La<sub>3</sub>Ge<sub>3</sub>RuSN<sub>8</sub> in #62 by ML-r²SCAN → shear modulus 69 GPa
Al<sub>2</sub>MgSrSi in #8 by ML-r²SCAN → shear modulus 36.7 GPa
Rb<sub>2</sub>B<sub>2</sub>S<sub>7</sub> in #15 by ML-r²SCAN+rVV10 → shear modulus 10.2 GPa
Ir<sub>4</sub>ScB<sub>4</sub> in #137 by ML-r²SCAN → shear modulus 96 GPa